The (10-10) surface of HfTa2AlGe4 (space group P63/mmc) was studied in ML-DFT (r2SCAN), where its surface energy σ equals 1.44 J/m².
The (11-20) surface of Ca<sub>7</sub>Sb<sub>4</sub>VO<sub>12</sub> (space group No. 156) was studied in ML-DFT (r2SCAN), where its surface energy σ equals 0.68 J/m².